* CeAuAl (space group P-62m): ML-r2SCAN minimum unscreened plasma frequency 1.85 eV
* Sc4V15B12Mo5 (space group C2/m): ML-r2SCAN minimum unscreened plasma frequency 1.94 eV
* Na3PaU2Se6 (space group C2/m): ML-r2SCAN+rVV10 minimum unscreened plasma frequency 0.49 eV
* La8SmMg4Ti3 (space group Cm): ML-r2SCAN minimum unscreened plasma frequency 1.39 eV
* Ca3TiInBi2O10 (space group Cmce): ML-r2SCAN minimum unscreened plasma frequency 0.41 eV
* TmFe2Ge2 (space group I4/mmm): ML-r2SCAN minimum unscreened plasma frequency 3.71 eV
* Mg2Pd2Zr (space group R-3m): ML-r2SCAN minimum unscreened plasma frequency 4.02 eV
* Zn2RhCu3P4 (space group P-4m2): ML-r2SCAN minimum unscreened plasma frequency 2.91 eV
* ZrAg14Nb (space group Cmmm): ML-r2SCAN minimum unscreened plasma frequency 3.17 eV
* Sc2Rh4AlIn (space group R-3m): ML-r2SCAN minimum unscreened plasma frequency 2.66 eV
* Zr6AgAl (space group I4/mmm): ML-r2SCAN minimum unscreened plasma frequency 2.63 eV
* Co3Ir3Al2 (space group P4/mmm): ML-r2SCAN minimum unscreened plasma frequency 3.44 eV